Machine-learning estimates, not calculations

## β-Si3N4, N on Si's site next to interstitial Cr
estimated HSE06 results
remark: shallow levels aren't counted
CBM-referenced depth of ε(+1/0): 3.98 eV

## wurtzite AlN, Si replacing an Al atom beside C substituting for Al
ML-estimated HSE06 results
remark: shallow levels aren't counted
CBM-referenced depth of ε(-2/-4): 0.23 eV

## 2H-MoS2 (P63/mmc), C at a site normally held by S and the Fe-on-Mo substitution on neighbouring sites
ML-predicted HSE06 results
remark: shallow levels aren't counted
CBM-referenced depth of ε(0/-1): 0.72 eV

## 4H-SiC (P63mc), complex of B on the Si site and a N_i interstitial
estimated HSE06 results
remark: shallow levels aren't counted
ε(-1/-2) measured down from the conduction band edge: 0.31 eV